Machine-learning estimates, not calculations

| Formula | Method | Remark | Work of interfacial separation [J m⁻²] |
|---|---|---|---|
| Pnnm Pd2B (010)/R-3c TeO3 (10-11) stack | estimated r2SCAN+rVV10 | this method failed a lab check: work of separation | 3.78 |
| P63/mcm Zr5Si3 (10-10)/P21/m TaSe3 (001) stack | estimated r2SCAN+rVV10 | - | 2.56 |
| P4/mmm PdHg (101)/P2/c InNbO4 (010) stack | estimated r2SCAN+rVV10 | this method failed a lab check: work of separation | 0.83 |
| Pm-3m ErMg (100)/Im-3m Ta (110) stack | estimated r2SCAN+rVV10 | - | 3.02 |